Rough figures, taken from calculations and perturbed at random

monoclinic HfO2 (P21/c), one Nb atom in place of a host Hf atom with N at a site normally held by O as its nearest neighbour by approximate HSE06 -> binding energy of the -2 complex 0.08 eV
monoclinic ZrO2 (P21/c), complex of titanium substituting for zirconium and a V_O vacancy by approximate HSE06 -> complex binding energy, Ti_Zr(-1) + v_O(0) → Ti_Zr–v_O(-1) 0.29 eV
4H-SiC, single O atom replacing C next to a single N interstitial by approximate HSE06 (remark: O_C–N_i(+1) can rearrange into a lower defect; O_C–N_i can rearrange into a lower defect; N_i can rearrange into a lower defect) -> binding energy (positive if they attract) (O_C(+2) + N_i(-1) → O_C–N_i(+1)) 2.74 eV
silicon, single Sb atom replacing Si in the first coordination shell of the C interstitial by approximate HSE06 -> energy lowering upon pairing, Sb_Si(+1) + C_i(-1) → Sb_Si–C_i(0) 1.04 eV
zinc-blende GaAs, Mg on Ga's site next to Se on As's site by approximate HSE06 -> energy lowering upon pairing, Mg_Ga(-1) + Se_As(+1) → Mg_Ga–Se_As(0) 0.73 eV
MgO (Fm-3m), interstitial H atom and the Ga_Mg substitutional defect on neighbouring sites by approximate HSE06 -> pair binding energy at total charge +2 -0.44 eV
alpha-quartz GeO2 (P3121), Hf on Ge's site next to Y on Ge's site by approximate HSE06 (remark: the host may rearrange around Hf_Ge–Y_Ge(+2); Y_Ge can rearrange into a lower defect; the host may rearrange around Y_Ge(+2); a lower state of Y_Ge(+2) may be missing) -> binding energy of the complex formed via Hf_Ge(0) + Y_Ge(+2) → Hf_Ge–Y_Ge(+2) -0.06 eV
wurtzite AlN, first-neighbour pair formed by a single C atom replacing N and Ti at a site normally held by Al by approximate HSE06 -> binding energy (attraction positive) for C_N(-1) + Ti_Al(0) → C_N–Ti_Al(-1) 0.15 eV
wurtzite GaN (P63mc), extra, interstitial Be atom beside Zn on the Ga site by approximate HSE06 -> binding energy when E_F lies at the valence band's top 0.97 eV
quartz (SiO2) (P3221), C_O-C_O pair by approximate HSE06 (remark: C_O–C_O(-2) has rearranged away from the named sites) -> energy gain upon C_O(-1) + C_O(-1) → C_O–C_O(-2) 1.79 eV
zinc-blende GaP (F-43m), Mg on Ga's site next to Mg on Ga's site by approximate HSE06 -> binding energy of the -1 complex 0.25 eV
diamond, complex of Ge substituting for C and S on the C site by approximate HSE06 -> binding energy (positive if they attract) (Ge_C(0) + S_C(-1) → Ge_C–S_C(-1)) 0.05 eV
cubic Y2O3 (Ia-3), Zr on the Y sublattice next to F occupying one O site by approximate HSE06 -> complex binding energy, F_O(+1) + Zr_Y(+1) → F_O–Zr_Y(+2) -0.49 eV
cubic BN, carbon replacing a boron atom paired with magnesium substituting for boron by approximate HSE06 -> association energy for C_B(+1) + Mg_B(-1) → C_B–Mg_B(0) 0.31 eV
β-Si3N4, Ti_Si-H_i complex by approximate HSE06 -> neutral binding energy 1.19 eV
corundum (Al2O3), C on O's site next to interstitial Cu by approximate HSE06 (remark: C_O–Cu_i(+8) may not be converged; C_O(+6) may not be converged; a level of C_O–Cu_i may be missing) -> energy lowering upon pairing, C_O(+6) + Cu_i(+2) → C_O–Cu_i(+8) -3.09 eV